Estimates, from a fitted model

For each compound: ML-estimated refraction index; ML-estimated volume per atom [Å³]; ML-estimated band gap [electron-volts]
Na5IO6, 1.7 12.28 3.44
Sr0.03Ca2.97Al2H12O12, 1.6 8.61 6.50
YSiBiO5, 2.0 13.25 3.85
KPH6, 1.6 12.86 5.22
cesium sodium manganese chloride (Cs3NaMnCl6), 1.6 31.2 5.15
lead gallium sulfide (PbGa6S10), 2.4 22.5 2.93
silver indium bromide (Ag3InBr6), 2.0 28.4 2.44
Ge3SbN4F3, 2.0 14.59 3.43